Surrogate-model predictions for materials that may not exist (not simulated directly):

With ML-r²SCAN+rVV10, we obtain for Pm-3m CsPbCl3(100) on Pm-3m YbHg(110), fit 2 (remark: this method failed a lab check) a work of separation of 1.02 J/m².
Calculations on interstitial O in BaSrCeO4 (space group Pmc21) with ML-HSE06 (remark: further charges may be stable) yield an E(0/+1) - E_VBM of 0.67 eV.
Calculations on orthorhombic CaMn3P (space group Pnma) with ML-r2SCAN yield an estimated band gap of 0.00 eV.
With ML-r²SCAN+rVV10, we obtain for C10H24Ga2O14 (space group P-1) a ΔHf of -0.85 eV per atom.
Calculations on a-(Zr0.81Ge0.19)O2 with ML-r²SCAN with HSE06's shift (remark: a learned potential made the glass; this method failed a lab check) yield an estimated Tauc bandgap Eg of 5.13 eV.
Calculations on orthorhombic KCdVO4 (space group Cmcm) (temperature: 300) with ML-r2SCAN yield a mean κ_lat at 300 K with no phonon–isotope scattering (r2SCAN phonon BTE) of 2.02 W/m-K.
Calculations on monoclinic H4Si3O4 (space group P2_1) with ML-r²SCAN+rVV10 yield an estimated band gap of 6.43 eV.
With ML-r2SCAN, we obtain for LiYZrON2 (space group Pmn21) an estimated band gap of 2.07 eV.